Machine-learning estimates, not calculations

cubic CdTe(100) covered by cubic Pt(100) by surrogate r2SCAN+rVV10 (remark: this method failed a lab check: work of separation) -> work per unit area to separate the interface into two free surfaces 2.59 J m⁻²
tetragonal Dy2O2Te(101) covered by monoclinic PbTi3O7(001) by surrogate r2SCAN+rVV10 -> work per unit area to separate the interface into two free surfaces 1.84 J m⁻²
cubic TmAu(111) covered by cubic Cu(111) by surrogate r2SCAN+rVV10 -> work per unit area to separate the interface into two free surfaces 2.68 J m⁻²
monoclinic Nb2O5(100) covered by rhombohedral CaPdF6(01-12) by surrogate r2SCAN+rVV10 -> work per unit area to separate the interface into two free surfaces 0.86 J m⁻²
tetragonal AgAlS2(101) covered by orthorhombic CoGe2(110) by surrogate r2SCAN+rVV10 (remark: this method failed a lab check: work of separation) -> work per unit area to separate the interface into two free surfaces 1.51 J m⁻²
Fddd TiGe2(001) on Pmmn Cu3Al(100) by surrogate r2SCAN+rVV10 -> work per unit area to separate the interface into two free surfaces 2.67 J m⁻²
rhombohedral Ti5Al2C3(0001) covered by tetragonal CoSn2(110) by surrogate r2SCAN+rVV10 -> work per unit area to separate the interface into two free surfaces 3.49 J m⁻²
orthorhombic CaB2O4(001) covered by cubic ZnTe(110) by surrogate r2SCAN+rVV10 -> work per unit area to separate the interface into two free surfaces 0.36 J m⁻²
monoclinic La2SiO5(100) covered by cubic NdZn(100) by surrogate r2SCAN+rVV10 (remark: this method failed a lab check: work of separation) -> work per unit area to separate the interface into two free surfaces 1.33 J m⁻²
orthorhombic Ca2Sn(001) covered by rhombohedral Pt3Te4(0001) by surrogate r2SCAN+rVV10 (remark: this method failed a lab check: work of separation) -> work per unit area to separate the interface into two free surfaces 0.91 J m⁻²
cubic Rb2S(111) covered by cubic Al(111) by surrogate r2SCAN+rVV10 (remark: this method failed a lab check: work of separation) -> work per unit area to separate the interface into two free surfaces 0.27 J m⁻²
Fm-3m Ag(111) on Imm2 Cu2SnTe3(101) by surrogate r2SCAN+rVV10 -> work per unit area to separate the interface into two free surfaces 1.11 J m⁻²
cubic Ag2O(110) covered by monoclinic MoTe2(001) by surrogate r2SCAN+rVV10 (remark: this method failed a lab check: work of separation) -> work per unit area to separate the interface into two free surfaces 0.81 J m⁻²
cubic ZrMo2(100) covered by cubic LaSn3(100) by surrogate r2SCAN+rVV10 -> work per unit area to separate the interface into two free surfaces 3.31 J m⁻²
Sc(0001) bonded to Sr2TiO4(001) by surrogate r2SCAN+rVV10 (remark: this method failed a lab check: a work of adhesion's change between two substrates) -> reversible work per unit area to separate the interface into two free surfaces 1.75 J m⁻²
tetragonal SnO2(100) covered by hexagonal Ru2B3(10-11) by surrogate r2SCAN+rVV10 (remark: this method failed a lab check: work of separation) -> work per unit area to separate the interface into two free surfaces 2.7 J m⁻²
Pb(001) bonded to HfSi2(101) by surrogate r2SCAN+rVV10 (remark: this method has passed no lab check, and failed one on pairs that react) -> reversible work per unit area to separate the interface into two free surfaces 1.22 J m⁻²
orthorhombic CsS(011) covered by orthorhombic W2C(010) by surrogate r2SCAN+rVV10 (remark: this method failed a lab check: work of separation) -> work per unit area to separate the interface into two free surfaces 1.56 J m⁻²
Au(001) bonded to brookite-structured TiO2(001) by surrogate r2SCAN+rVV10 (remark: this method failed a lab check: a work of adhesion's change between two substrates) -> reversible work per unit area to separate the interface into two free surfaces 0.65 J m⁻²
trigonal Ge2Sb2Te5(0001) covered by orthorhombic Cu2SnTe3(010) by surrogate r2SCAN+rVV10 (remark: this method failed a lab check: work of separation) -> work per unit area to separate the interface into two free surfaces 0.22 J m⁻²
cubic Na(110) covered by trigonal Ta2N(0001) by surrogate r2SCAN+rVV10 -> work per unit area to separate the interface into two free surfaces 1.57 J m⁻²
tetragonal CuInTe2(110) covered by cubic TiRe(110) by surrogate r2SCAN+rVV10 (remark: this method failed a lab check: work of separation) -> work per unit area to separate the interface into two free surfaces 2.41 J m⁻²
monoclinic Nb6C5(110) covered by monoclinic TaSe3(10-2) by surrogate r2SCAN+rVV10 -> work per unit area to separate the interface into two free surfaces 2 J m⁻²
Pm-3m NbRh3(110) on C2/m Ni3Sn4(001) by surrogate r2SCAN+rVV10 -> work per unit area to separate the interface into two free surfaces 3.5 J m⁻²
cubic LiF(100) covered by tetragonal Cu2ZnSnSe4(100) by surrogate r2SCAN+rVV10 -> work per unit area to separate the interface into two free surfaces 0.11 J m⁻²
cubic GaAs(111)A covered by hexagonal WS2(0001) by surrogate r2SCAN+rVV10 -> work per unit area to separate the interface into two free surfaces 0.36 J m⁻²
tetragonal ZnAl2Te4(100) covered by cubic Nb(110) by surrogate r2SCAN+rVV10 (remark: this method failed a lab check: work of separation) -> work per unit area to separate the interface into two free surfaces 1.68 J m⁻²
Cu3Au(111) bonded to ZrN(001) by surrogate r2SCAN+rVV10 (remark: this method has passed no lab check, and failed one on pairs that react) -> reversible work per unit area to separate the interface into two free surfaces 2.3 J m⁻²
tetragonal SrGa4(112) covered by cubic LaMg(100) by surrogate r2SCAN+rVV10 -> work per unit area to separate the interface into two free surfaces 1.79 J m⁻²
tetragonal CaZnF4(001) covered by cubic PrCd(110) by surrogate r2SCAN+rVV10 (remark: this method failed a lab check: work of separation) -> work per unit area to separate the interface into two free surfaces 1.31 J m⁻²
tetragonal AgYTe2(100) covered by tetragonal Ti2N(110) by surrogate r2SCAN+rVV10 (remark: this method failed a lab check: work of separation) -> work per unit area to separate the interface into two free surfaces 2.03 J m⁻²
hexagonal SrPd5(10-10) covered by trigonal Ta2N(0001) by surrogate r2SCAN+rVV10 -> work per unit area to separate the interface into two free surfaces 5.08 J m⁻²